Cu3VS4(100) [P-43m]/CaI2(0001) [P-3m1] was studied in ML-r2SCAN+rVV10 with HSE06 band edges, where its valence-band offset (film minus the substrate) equals 2.01 eV. Within ML-r2SCAN, YHfAl5V2 (P4/mmm) is found to have a B0 of 103 GPa. Within ML-r2SCAN, SrNi2P2 (Pm-3) is found to have a ħω_p of 4.09 eV. Within ML-r2SCAN, Ta3Nb3Ga3C5 (Cmcm) is found to have a B0 of 216 GPa. Within ML-r2SCAN, NiBa5O6(1 1 1) surface (C2/m) (from the bulk band edges) is found to have an ionization potential of 2.86 eV. Within ML-r2SCAN, CaAl2O4 (P21/m) is found to have a r2SCAN-calculated ε_inf of 3.04. A lithium dopant on a cadmium site in Cd2GaSe2S2 (C2/c) was studied in ML-HSE06 (remark: further charges may be stable), where its acceptor ionization energy (0/-) equals 0.30 eV. Migration of the oxygen vacancy in potassium tetrachromate (K2Cr4O13) (Pc) (ion charge: -2, path: the easiest) was studied in ML-HSE06 on a learned potential's paths, where its migration energy ΔEm equals 0.64 eV.